ML estimates for known or invented materials (not first-principles results).

Calculations on HgCd$_3$Be$_4$Te$_8$ [Imm2, no. 44] with ML-r2SCAN shifted to the HSE06 gap+SOC yield an estimated optical absorption onset relative to E$_g$ of 0.167 eV.

Calculations on AlNiTePd [P-62m] with ML-r2SCAN yield an ε′(633 nm) of 0.3.

With ML-r2SCAN, we obtain for Pd$_4$Zn$_{16}$Al$_{12}$Y$_7$La [P$\bar{4}$m2, no. 115] a second-order elastic constant C$_{66}$ of 54.7 GPa.

With ML-r2SCAN+U, we obtain for NaSr3MoO6 [P1] a maximum local magnetic moment of 0.56 μB.

Calculations on MgCeNa$_2$Te$_4$ [P2/m, no. 10] with ML-HSE06 yield a V/N of 31.3 A^3/atom.

Calculations on InZnSeS [R3m, no. 160] (at a temperature of 300 K) with ML-r2SCAN yield a median mean free path (MFP) of heat-conducting phonons of 53 nm.

With ML-r2SCAN, we obtain for Sn$_6$ScGe$_4$Te$_{15}$Se$_5$ [P$\bar{1}$, no. 2] a resistivity–mean free path product (ρλ) of 84 ×10⁻¹⁶ Ω m².

With ML-r2SCAN, we obtain for Rh$_2$In$_5$VAl$_3$Ti$_4$ [P$\bar{4}$m2, no. 115] a Pugh's ductility index (B/G) of 1.99.